Estimates, from a fitted model

Columns: ML-estimated band gap E_g [electron-volts]; ML-estimated volume per atom [Å³]; ML-estimated Debye temperature [K]; ML-estimated melting point [kelvins]; ML-estimated static relative permittivity
Pb0.9Ba0.1Se 0.42, 29.4, 170, 1300, 210
SbAg6O5Cl 1.64, 15.74, 190, 1000, 12
In2FeO4 1.98, 12.61, 410, 2000, 12
Cs0.4Rb0.6Cl 8.13, 36.3, 160, 900, 5.7
Zn3InAgO5 2.52, 12.84, 350, 1700, 10
K2Cd0.45Zn2.55SnAs4 0.83, 25.2, 240, 1100, 16
KLu2Se4Zn 2.30, 25.6, 210, 1600, 13
AlSb0.8P0.2 1.61, 27.0, 320, 1400, 12
Cs2Hg3Si2S8 2.95, 27.5, 160, 930, 12
In12H14S 2.17, 16.67, 200, 500, 20
Ba2ScSi2PO10 6.12, 13.78, 480, 1800, 10
InSb0.99N0.01 0.13, 33.9, 200, 790, 17
Ca0.9Pr0.1B6 (No. 221) 1.15, 10.29, 820, 2600, 12
BaNaGdSe3 2.88, 28.6, 210, 1600, 14
W0.1Mo0.9O3 2.77, 13.27, 380, 1100, 23
As0.95Sb0.05 0.76, 22.5, 260, 820, 32
O6SmSr2Ta 4.44, 14.50, 410, 2700, 27
CuSc2O4 1.93, 11.09, 520, 1900, 15
NdBiSSeO 0.57, 22.8, 220, 1400, 64
CsLa2Li3Te5 1.90, 33.1, 180, 1400, 13
SrNiOS 1.03, 17.62, 290, 1600, 14
Rb2TeCr3O12 1.93, 16.70, 250, 900, 7.4
Zn0.13Cd0.87S 2.53, 24.4, 230, 1600, 9
Pr4AsBrO8 4.26, 16.13, 350, 2000, 15
Zn0.7Hg0.3Te 1.15, 29.4, 190, 1200, 12
Rb3Nd2P3S12 3.08, 26.7, 210, 1100, 10
BiCoTiO5 1.87, 12.25, 370, 1400, 34
GaP0.6Sb0.4 1.51, 23.3, 350, 1200, 13
K0.99Cs0.01ZnF3 7.55, 13.33, 440, 1100, 8
BaLi2SnTe4 1.14, 32.4, 160, 1100, 12
CoGa0.82As0.18O2 2.24, 11.07, 460, 1700, 13
AlCsSe2 3.70, 33.7, 140, 1100, 7.3